Predictions of a model fitted to DFT for possibly hypothetical materials (not simulated directly).

ML-r²SCAN+rVV10 run on orthorhombic strontium magnesium lead selenide (Sr4Mg3Pb2Se3) (#33) finished: mean lattice thermal conductivity with one isotope of each element at 300 K by the Boltzmann equation in r2SCAN = 1.5 W/(m K)
ML-r²SCAN+rVV10 run on TiSe2–single-layer MoSSe (S side down) interface finished: unrelaxed work of separation = 0.3 J/m²